Estimates from a network trained on simulations for real and hypothetical materials (not first-principles results).

Q: What does an ML model of a dielectric-dependent hybrid+SOC give for the Ba0.5Pb0.5Sn0.5Ti0.5O3/KNbO3 heterojunction, strained to LaInO3 (001) (remark: this method failed a lab check)?
A: The valence band discontinuity ΔEv (positive if higher in the first layer) is 0.05 eV.

Q: What does ML-r2SCAN+rVV10 give for cubic Ir(110) deposited on fluorite CaF2(111) (remark: this method failed a lab check)?
A: The W_sep is 0.75 J m⁻².

Q: What does ML-DFT-r2SCAN give for a BiPbPd(103) slab [I4mm, #107]?
A: The WF is 4.04 eV.

Task: estimate the ML-DFT-r2SCAN result for Pd2SbSnTi2 [I-42d, #122].
Answer: bare plasma frequency ωpl 1.85 eV

Task: estimate the ML-r2SCAN+U result for CuGa2O4 [P-42m].
Answer: hole effective mass 3.7 m0

Task: estimate the ML-r2SCAN+rVV10 result for a Cl4Cs2Pb(120) slab [P21212, #18].
Answer: ionization potential 5.84 eV

Task: estimate the ML-r2SCAN and r2SCAN+rVV10 result for BeTe2Zn [Pmn21, #31].
Answer: static dielectric constant ε0 9.2

Q: What does ML-r2SCAN with HSE06's shift give for a-Te50S30Pb16Ge4 (remark: a learned potential made the glass; this method failed a lab check)?
A: The estimated band gap energy by the Tauc method is 0.71 eV.

Task: estimate the ML-r2SCAN+rVV10 result for amorphous Sb95Y5 oxide (remark: a learned potential made the glass).
Answer: Young's modulus (Y) 77 GPa

Task: estimate the ML-DFT-r2SCAN result for Sn3ZnZr2 [P63/mmc, #194].
Answer: bare plasma frequency ωpl 3.18 eV

Task: estimate the ML-DFT-r2SCAN result for As3Ba2Pt4Zr [Fd-3m, #227].
Answer: ΔEf -0.94 eV/atom

Q: What does ML-DFT-r2SCAN give for amorphous Co49Fe37B14 alloy (remark: a learned potential made the glass)?
A: The energy of formation ΔEf is 0.04 eV/atom.

Task: estimate the ML-DFT-r2SCAN result for AlNp3Ra2Se12 [R-3m, #166].
Answer: estimated band gap Eg 0.00 eV

Task: estimate the ML-DFT-HSE06 result for GePa3Te4 [Pmn21, #31].
Answer: estimated band gap Eg 0.00 eV

Q: What does ML-DFT-r2SCAN give for amorphous SiO2/HfO2 with an oxide layer of 75% Li and 25% Sn (remark: a learned potential made the glass; this method failed a lab check; the HfO2 is largely crystalline)?
A: The ΔVth is -0.705 V.

Q: What does ML-r2SCAN+rVV10 with HSE06 band edges give for the trigonal SnSe2(0001)/tetragonal YPO4(100) heterojunction?
A: The valence band discontinuity ΔEv (positive if higher in the film) is 2.23 eV.

Q: What does ML-r2SCAN+rVV10 give for C6H10Cu4I4N8S2 [P-1]?
A: The ΔEf is -0.06 eV/atom.

Task: estimate the ML-DFT-r2SCAN result for Li2BiHg [Fm-3m].
Answer: resistivity ρ at 300 K 23.1 micro-ohm cm

Q: What does ML-r2SCAN+rVV10 give for a BY2(210) slab [Pnma, #62]?
A: The WF is 3.12 eV.

Task: estimate the ML-r2SCAN+rVV10 result for BiGeTe2Y4 [P2/m, #10].
Answer: ΔEf -1.43 eV/atom

Task: estimate the ML-r2SCAN+rVV10 result for a Cl4Cs6F30OReTa5(141) slab [P1, #1].
Answer: surface energy γ 0.17 J m⁻²

Task: estimate the ML-r2SCAN+rVV10 with HSE06 band edges result for interstitial S in FrCeAgS3 [Cmcm] (in the growth that favours it most) (remark: further charges may be stable).
Answer: formation energy with the Fermi level at midgap 1.17 eV

Task: estimate the ML-DFT-r2SCAN result for Ga3GeTb8 [P63mc, #186].
Answer: G 31.6 GPa

Task: estimate the ML-DFT-r2SCAN result for HfNi2Ga on InAs(110).
Answer: specific interface energy γi 0.53 J m⁻²